cubic lithium palladium selenide (Li2Pd2Se) (Pn-3m), (100)-oriented surface / ML-RPBE / hydrogen adsorption energy calculated with the RPBE functional: -0.15 eV
tetragonal Ni-Cu-Al compound NiCu2Al (P4/mmm), (111)-oriented surface / an ML model of the study of adsorption in HSE06+D4 (starting from r2SCAN's structures) / ΔE_ads of O (HSE06-D4): -0.23 eV
tetragonal Y-Ga-Cu-Rh compound Y3Ga2Cu3Rh2 (P4/mmm), (100)-oriented surface / an ML model of the study of adsorption in HSE06 (starting from r2SCAN's structures) / ΔE_O* (HSE06): -2.32 eV
FeAl8 (I4/mmm), (301) surface / an ML model of the study of adsorption in HSE06 (starting from r2SCAN's structures) / ΔE_H* (HSE06): -0.22 eV
orthorhombic Pd-Sn compound PdSn (Pnma), (011)-oriented surface / ML-RPBE / chlorine adsorption energy calculated with the RPBE functional: -0.65 eV
EuMn2P2 (P-3m1), (0001) surface / ML-RPBE / energy of adsorption of OH (GGA-RPBE): -0.87 eV
tetragonal Sc-Au compound Sc3Au (P42/n), (110)-oriented surface / ML-r2SCAN / H2O adsorption energy (r2SCAN): -1.07 eV
tetragonal ordered Zn0.5Cd0.5Te (P-4m2), (111)-oriented surface / an ML model of the study of adsorption in HSE06+D4 (starting from r2SCAN's structures) / ΔE_ads of H (HSE06-D4): 1.50 eV